Estimates for ideal, clean interfaces

P4/mmm TaRu(101) on Ibam V6Si5(110); ML-estimated r²SCAN+rVV10; work of separation 4.5 J/m²
film of cubic Co$_2$MnSi(110) on double perovskite Ca$_3$WO$_6$(10-1); ML-estimated r²SCAN+rVV10 (remark: this method failed a lab check: work of separation); work of separation 1.5 J/m²
film of tetragonal Nb$_5$Te$_4$(110) on cubic YB$_{12}$(110); ML-estimated r²SCAN+rVV10; work of separation 1.7 J/m²
film of FeB-type ZrGe(001) on tetragonal VNi$_3$(101); ML-estimated r²SCAN+rVV10; work of separation 3.7 J/m²
Cd(0001)/B-terminated TaB$_2$(0001) (aluminium diboride structure); ML-estimated r²SCAN+rVV10 (remark: this method has passed no lab check, and failed one on pairs that react); work of separation 1.5 J/m²
film of InSe(0001) (P-6m2) on hexagonal CdS(0001)A; ML-estimated r²SCAN+rVV10; work of separation 0.3 J/m²
C2/m TaTe2(20-1) on Pmmn Cu3Ge(001); ML-estimated r²SCAN+rVV10; work of separation 0.9 J/m²
Pm-3m ScAl3(100) on Fm-3m LiI(110); ML-estimated r²SCAN+rVV10 (remark: this method failed a lab check: work of separation); work of separation 0.4 J/m²
Ca(111) on NiSi(111) (MnP structure); ML-estimated r²SCAN+rVV10 (remark: this method has passed no lab check, and failed one on pairs that react); work of separation 2.5 J/m²
Cu$_3$Au(111)/HfO$_2$(001) (baddeleyite structure); ML-estimated r²SCAN+rVV10 (remark: this method failed a lab check: a work of adhesion's change between two substrates); work of separation 0.9 J/m²
film of tetragonal Ba$_2$Nb$_5$O$_9$(001) on tetragonal Ga$_2$AsP(100) [zincblende (110)]; ML-estimated r²SCAN+rVV10 (remark: this method failed a lab check: work of separation); work of separation 0.9 J/m²
I-4 Zr3Te(101) on P63/mmc Dy(0001); ML-estimated r²SCAN+rVV10; work of separation 2.3 J/m²
film of hexagonal BaAgSb(10-12) on tetragonal ZnF$_2$(100); ML-estimated r²SCAN+rVV10; work of separation 0.9 J/m²
In(101) on YSi(010) (CrB structure); ML-estimated r²SCAN+rVV10 (remark: this method has passed no lab check, and failed one on pairs that react); work of separation 1.6 J/m²
film of orthorhombic Pd$_7$Se$_4$(010) on antifluorite Na$_2$Te(110); ML-estimated r²SCAN+rVV10 (remark: this method failed a lab check: work of separation); work of separation 1.1 J/m²
film of TaN(10-10) (P-6m2) on hexagonal Zr(10-10); ML-estimated r²SCAN+rVV10; work of separation 3.6 J/m²
film of tetragonal TaAs(001) on cubic TlBr(100); ML-estimated r²SCAN+rVV10 (remark: this method failed a lab check: work of separation); work of separation 0.3 J/m²
I4/mcm W5Si3(110) on P6422 TaSi2(10-10); ML-estimated r²SCAN+rVV10; work of separation 4.1 J/m²
film of hexagonal Be(0001) on tetragonal Y$_2$BiO$_2$(101); ML-estimated r²SCAN+rVV10; work of separation 1.5 J/m²
film of NaCl-type GdSb(100) on orthorhombic Ag$_2$BaSnS$_4$(001); ML-estimated r²SCAN+rVV10 (remark: this method failed a lab check: work of separation); work of separation 0.8 J/m²
Pm-3m Ca3SnO(100) on Pnma BaCl2(100); ML-estimated r²SCAN+rVV10; work of separation 0.6 J/m²
film of TiSi$_2$(010) (Fddd) on tetragonal TiAl$_3$(112); ML-estimated r²SCAN+rVV10; work of separation 2.9 J/m²
R-3m TlBiS2(01-12) on R-3m KLaO2(0001); ML-estimated r²SCAN+rVV10; work of separation 0.3 J/m²
film of tetragonal Ta$_2$Se(001) on trigonal SiO$_2$(01-11); ML-estimated r²SCAN+rVV10 (remark: this method failed a lab check: work of separation); work of separation 0.5 J/m²